# Machine-learning estimates for materials that may not exist (not calculations)

Calculations on rhombohedral LaAuAl$_4$Si$_2$ (R$\bar{3}$m) with ML-r²SCAN yield an estimated energy gap of 0.0 eV.

Calculations on orthorhombic Be$_7$P$_3$ON$_9$ (Pmm2) with ML-r²SCAN yield an estimated energy gap of 4.1 eV.